Surrogate-model predictions for possibly hypothetical materials (not calculations)

Q: What does ML-DFT-r2SCAN give for La8Ti2Ga (C2/m)?
A: The unscreened plasma energy of free electrons is 2.08 eV.

Task: estimate the ML-r2SCAN+rVV10 result for Cs₃Eu₂I₂Br₅ (I4/mmm).
Answer: density 4.26 g/cm³